Calculated results with some random noise added

| crystal | symmetry | system | theory | remark | result |
|---|---|---|---|---|---|
| α-Al2O3 | R-3c | Ga on Al's site next to a vacancy of O | approximate HSE06 | - | trap level E_t − E_v (0/-1) 7.51 eV |
| beta-Ga2O3 | C2/m | Ge on Ga's site next to Hf on Ga's site | approximate HSE06 | - | binding energy of the complex (Fermi level in the middle of the gap, positive means attraction) -0.3 eV |
| monoclinic HfO₂ | No. 14 | pair made of substitutional tantalum on the hafnium site and substitutional silicon on the hafnium site (Ta_Hf–Si_Hf) | approximate HSE06 | - | binding energy of the complex (Si_Hf⁰ + Ta_Hf⁺¹ → (Si_Hf–Ta_Hf)⁺¹, positive means attraction) 0.29 eV |
| m-ZrO₂ | - | pair made of a missing oxygen atom and substitutional scandium on the zirconium site (v_O–Sc_Zr) | approximate HSE06 | - | trap level E_t − E_v (+1/0) 3.84 eV |
| 4H-SiC | P63mc | Ge on Si's site next to Ti on Si's site | approximate HSE06 | - | binding energy of the complex (Ge_Si⁰ + Ti_Si⁰ → (Ge_Si–Ti_Si)⁰, positive means attraction) 0.34 eV |
| HfZrO₄ | No. 7 | pair made of substitutional strontium on the hafnium site and substitutional lanthanum on the zirconium site (Sr_Hf–La_Zr), ordered alloy | approximate HSE06 | the host may rearrange around La_Zr–Sr_Hf(+2); the host may rearrange around Sr_Hf(+2) | binding energy of the complex (La_Zr⁰ + Sr_Hf⁺² → (La_Zr–Sr_Hf)⁺², positive means attraction) -0.29 eV |